orthorhombic AuLa$_3$N (Cmcm) was studied in ML-r²SCAN+rVV10, where its rigidity modulus equals 21 GPa.
Within ML-r²SCAN, Mg8Cu3Ag2SnRu (P-3m1) is found to have a rigidity modulus of 33 GPa.
hexagonal Er$_2$CSe (P-6m2) was studied in ML-r²SCAN+rVV10, where its rigidity modulus equals 80 GPa.
Within ML-r²SCAN+U, orthorhombic Cr$_2$BiSbO$_8$ (Cmmm) is found to have a rigidity modulus of 100 GPa.
Within ML-r²SCAN+rVV10, cubic TiSi$_7$C$_8$ (P2$_1$3) is found to have a rigidity modulus of 167 GPa.
Within ML-r²SCAN, triclinic Au$_3$PdNi$_3$F$_{20}$ (P-1) is found to have a rigidity modulus of 21 GPa.
Within ML-r²SCAN, trigonal Bi$_3$Ca$_4$Sb (P3m1) is found to have a rigidity modulus of 17 GPa.
Within ML-r²SCAN, trigonal BaSi$_2$PN$_5$ (P3m1) is found to have a rigidity modulus of 101 GPa.
Within ML-r²SCAN, tetragonal La$_4$Y$_5$S (I4/m) is found to have a rigidity modulus of 22 GPa.
Within ML-r²SCAN, rhombohedral Sn$_2$TbHf$_2$C$_2$ (R-3m) is found to have a rigidity modulus of 69 GPa.
CaNiPd3O8 (R-3m) was studied in ML-r²SCAN+U, where its rigidity modulus equals 44 GPa.
orthorhombic In$_2$YO$_5$ (Pbam) was studied in ML-r²SCAN+rVV10, where its rigidity modulus equals 59 GPa.
hexagonal Ta$_2$Zr$_2$AsPC$_2$ (P6$_3$/mmc) was studied in ML-r²SCAN, where its rigidity modulus equals 139 GPa.
Sc2NiGaC (P4/mmm) was studied in ML-r²SCAN, where its rigidity modulus equals 74 GPa.
RaY2Re2Mo10Se4S13 (P1) was studied in ML-r²SCAN, where its rigidity modulus equals 36 GPa.
orthorhombic InSmS$_3$ (Pmc2$_1$) was studied in ML-r²SCAN+rVV10, where its rigidity modulus equals 35 GPa.